# Surrogate-model predictions for known or invented materials (not calculations)

ML-r2SCAN+rVV10 run on Pm-3m SrTiO3(110) on Fd-3m ZnAl2O4(100) (remark: this method failed a lab check) finished: interface separation energy = 3.39 J m⁻²
an ML model of the study of a defect (r2SCAN, against HSE06's band edges) run on triclinic Ba2V2O7 (P-1), point defect Ni(V) (remark: further charges may be stable) finished: defect formation energy at mid-gap under the most favorable growth conditions = 2.94 eV
ML-r2SCAN+rVV10 run on C5H4NO3PSn (P21/c) finished: ΔEf = -0.62 eV per atom
ML-r2SCAN meta-GGA run on K3GeO3 (P21/c) finished: bulk modulus K = 37.0 GPa
ML-r2SCAN+D4 run on (11-20) rhombohedral BiGeTe2At surface (R3m) finished: E_surf = 0.40 J m⁻²
ML-r2SCAN meta-GGA run on Ni(F) alloy at 400 K finished: free energy of grain boundary segregation = -1.49 eV
ML-r2SCAN+rVV10 with HSE06 band edges run on R-3m PtCoO2(0001) on Fdd2 TiP2S6(100) (remark: this method failed a lab check) finished: n-type Schottky barrier height = 0.88 eV
ML-r2SCAN+rVV10 run on orthorhombic ZnMgTe2 (Pnma) finished: ΔEf = -0.70 eV per atom
ML-r2SCAN with HSE06 band edges run on AlSb (110)/NbIr interface (remark: this method failed a lab check) finished: n-type Schottky barrier height = 0.89 eV
ML-r2SCAN+rVV10 with HSE06 band edges run on TiCoSb (100)/TiO2 (110) [P4_2/mnm] heterostructure, lattice match 3 finished: VBO (TiCoSb − TiO2) = 2.37 eV
ML-r2SCAN+D4 run on (105) orthorhombic BiHg2AsS4 surface (Pmn2_1) finished: E_surf = 0.27 J m⁻²
ML-r2SCAN meta-GGA run on (01-15) rhombohedral Ba3Au4 surface (R-3) finished: work function Φ = 2.46 eV